Calculated results with some random noise added

SiC (P63mc), S migration by the vacancy mechanism, 4H, on Si's site, paired with a vacancy of Si, charge +1, unpaired electrons: 1 by approximate r2SCAN -> energy barrier for diffusion (excluding formation) (within the (0 0 1) plane) 6.01 eV
InGaZnO4, mobile interstitial Cr in the +3 charge state, ordered crystalline, unpaired electrons: 3 by approximate r2SCAN (remark: r2SCAN's barrier changed by +0.41 eV from the smaller supercell to the larger, so it may not be converged in the cell's size) -> rate-limiting migration barrier (along [0 1 0]) 1.06 eV
2H-MoS2 (P63/mmc), N on S's site next to Ti on Mo's site by approximate HSE06 -> binding energy at E_F = mid-gap -0.27 eV
silicon, Co_i interstitial beside germanium replacing a silicon atom by approximate HSE06 (remark: at or just beyond a band edge in HSE06) -> +1/0 level below the conduction band minimum -0.08 eV
HfO2 (Pca21), Mg on Hf's site next to a vacancy of O by approximate HSE06 (remark: the host may rearrange around Mg_Hf(0)) -> binding energy of the neutral pair 6.9 eV
α-Al2O3, nearest-neighbour pair of C on the Al sublattice and a single Cl atom replacing O by approximate HSE06 (remark: C_Al–Cl_O can rearrange into a lower defect) -> E(+1/0) − E_VBM 4.8 eV
hexagonal GaN, germanium replacing a gallium atom next to manganese in place of one gallium atom by approximate HSE06 -> position of the +1/0 level above the VBM 0.52 eV
monoclinic ZrO2, complex of substitutional germanium on the zirconium sublattice and a missing zirconium atom by approximate HSE06 (remark: Ge_Zr–v_Zr(-4) may not be converged; Ge_Zr–v_Zr(-6) may not be converged) -> -4/-6 thermodynamic level (from VBM) 3.9 eV
zinc-blende GaAs, vacant Ga site next to Te at a site normally held by As by approximate HSE06 (remark: v_Ga can rearrange into a lower defect) -> binding energy (positive if they attract) (Te_As(+1) + v_Ga(-3) → Te_As–v_Ga(-2)) 1.27 eV
bixbyite In2O3, Mg_In-V_O complex by approximate HSE06 -> ε(+2/+1) measured down from the conduction band edge 2.93 eV
Hf0.5Zr0.5O2 in hafnia's polar orthorhombic form, with Hf and Zr in alternate (001) planes, N_O-Sr_Hf pair by approximate HSE06 -> complex binding energy, N_O(-1) + Sr_Hf(-2) → N_O–Sr_Hf(-3) -0.51 eV
β-Ga2O3 (C2/m), substitutional Mg on the Ga sublattice paired with a vacancy on the O site by approximate HSE06 -> pair binding energy for a Fermi level at the host's own trapped hole's level -0.38 eV